Surrogate-model predictions

estimated HSE06 predicts that a nearest-neighbor pair of manganese replacing a hafnium atom and substitutional arsenic on the hafnium sublattice in m-HfO2 has a fixed-charge binding energy (q = -3) of -0.11 eV.
estimated HSE06 predicts that a complex of Al at a Zr site and an In_Zr substitution in monoclinic ZrO2 in P21/c (remark: shallow levels aren't counted) has a ε(+1/0) above the valence band maximum of 0.47 eV.
surrogate HSE06 gives Zn substituting for Ga paired with a Cr atom at an interstitial site in β-Ga2O3 in C2/m a binding energy of the pair in charge state +1 of 1.27 eV.
estimated HSE06 gives a germanium atom occupying a silicon site next to substitutional lutetium on the silicon sublattice in HfSiO4 in I41/amd (remark: shallow levels aren't counted) a thermodynamic 0/-1 level above the valence band of 1.12 eV.
ML-predicted HSE06 predicts that In on the Mg sublattice paired with Te substituting for O at nearest-neighbour distance in periclase (MgO) (remark: shallow levels aren't counted) has a +5/+3 thermodynamic level below the CBM of 6.51 eV.
surrogate HSE06 gives the Mo-on-W substitution immediately neighbouring Re on the W sublattice in 2H-WS2 (remark: shallow levels aren't counted) a position of the +1/0 level above the VBM of 1.01 eV.
surrogate HSE06 predicts that a complex of carbon on the oxygen site and substitutional calcium on the germanium sublattice in alpha-quartz GeO2 in P3121 (remark: shallow levels aren't counted) has a transition level above valence band (+2/+1) of 2.48 eV.
estimated HSE06 predicts that Au on Si's site next to interstitial F in 3C-SiC (remark: shallow levels aren't counted) has an energy of the +1/0 transition above the valence band top of 0.31 eV.